Machine-learning estimates, not calculations

| Crystal | Functional | Remark | Work of separation [J/m²] |
|---|---|---|---|
| I-4 Cu2ZnSnS4(001) on I4/mmm BaO2(001) | ML-predicted r2SCAN+rVV10 | - | 0.8 |
| Pb (001) coating on SrSnO3 (001) | ML-predicted r2SCAN+rVV10 | this method failed a lab check: a work of adhesion's change between two substrates | 0.8 |
| γ-Ni (110)/hexagonal close-packed Os (10-11) | ML-predicted r2SCAN+rVV10 | - | 5.3 |
| cubic BaNbO3 (110)/Chevrel-phase Mo3Te4 (11-20) | ML-predicted r2SCAN+rVV10 | - | 0.9 |
| rhombohedral Sb (0001)/body-centered cubic W (111) | ML-predicted r2SCAN+rVV10 | - | 2.9 |
| tetragonal Cu2CdGeSe4 (001)/B3 BeTe (100) | ML-predicted r2SCAN+rVV10 | - | 0.9 |
| Pnma Ni2Si(001) on Fm-3m DyH2(111) | ML-predicted r2SCAN+rVV10 | - | 2.6 |
| cubic Ir (110)/rhombohedral NaYS2 (0001) | ML-predicted r2SCAN+rVV10 | this method failed a lab check: work of separation | 0.9 |
| trigonal Sb2Te (0001)/rock-salt NbN (100) | ML-predicted r2SCAN+rVV10 | - | 0.8 |
| P-421c Pd4Se(110) on Fm-3m Ir(100) | ML-predicted r2SCAN+rVV10 | - | 4.3 |
| hexagonal CaAgAs (10-10)/hexagonal CdSe (10-10) | ML-predicted r2SCAN+rVV10 | - | 1.3 |
| cubic FeCo (110)/cation-ordered rock-salt Li3NbO4 (110) | ML-predicted r2SCAN+rVV10 | this method failed a lab check: work of separation | 1.1 |
| Pb (111) coating on ThO2 (110) | ML-predicted r2SCAN+rVV10 | this method failed a lab check: a work of adhesion's change between two substrates | 0.6 |
| orthorhombic YGe (111)/tetragonal ZnSnAs2 (110) | ML-predicted r2SCAN+rVV10 | this method failed a lab check: work of separation | 1.4 |
| Cu (111) coating on NbC (001) | ML-predicted r2SCAN+rVV10 | this method has passed no lab check, and failed one on pairs that react | 2.4 |
| Cmcm TaB(010) on Fddd Sc2S3(001) | ML-predicted r2SCAN+rVV10 | this method failed a lab check: work of separation | 2.1 |
| cubic HoTl (111)/rhombohedral CuRhO2 (10-14) | ML-predicted r2SCAN+rVV10 | this method failed a lab check: work of separation | 4.1 |
| Cu (001) coating on NaF (001) | ML-predicted r2SCAN+rVV10 | this method failed a lab check: a work of adhesion's change between two substrates | 0.4 |
| tetragonal W2B (001)/kesterite-type Cu2ZnSnS4 (100) | ML-predicted r2SCAN+rVV10 | this method failed a lab check: work of separation | 3.4 |
| Fd-3m MgCu2(110) on P21/m MoTe2(001) | ML-predicted r2SCAN+rVV10 | - | 1.2 |
| tetragonal Ta3B2 (110)/orthorhombic Si2N2O (010) | ML-predicted r2SCAN+rVV10 | this method failed a lab check: work of separation | 3 |
| I41md NbAs(103) on F-43m GaAs(110) | ML-predicted r2SCAN+rVV10 | this method failed a lab check: work of separation | 0.8 |
| V (110) coating on brookite-structured TiO2 (001) | ML-predicted r2SCAN+rVV10 | this method failed a lab check: a work of adhesion's change between two substrates | 2.9 |
| orthorhombic HfSi (001)/γ-Ni (100) | ML-predicted r2SCAN+rVV10 | - | 3.6 |
| tetragonal MoB (001)/tetragonal BaO2 (110) | ML-predicted r2SCAN+rVV10 | this method failed a lab check: work of separation | 0.9 |
| CsCl-type YAg (111)/cubic GaN (110) | ML-predicted r2SCAN+rVV10 | this method failed a lab check: work of separation | 2.7 |
| P-3m1 PtTe2(0001) on Pm-3m HoHg(111) | ML-predicted r2SCAN+rVV10 | - | 1.9 |
| rhombohedral SrSn2As2 (0001)/fcc Cu (110) | ML-predicted r2SCAN+rVV10 | - | 1.3 |
| tetragonal SrMoO4 (001)/rhombohedral NaInS2 (10-14) | ML-predicted r2SCAN+rVV10 | - | 0.7 |
| monoclinic NbTe2 (20-1)/trigonal CaMg2As2 (0001) | ML-predicted r2SCAN+rVV10 | this method failed a lab check: work of separation | 0.5 |
| tetragonal NbPd3 (112)/fcc Cu (110) | ML-predicted r2SCAN+rVV10 | - | 3.5 |
| B1 NdTe (100)/D8m W5Si3 (100) | ML-predicted r2SCAN+rVV10 | - | 1.9 |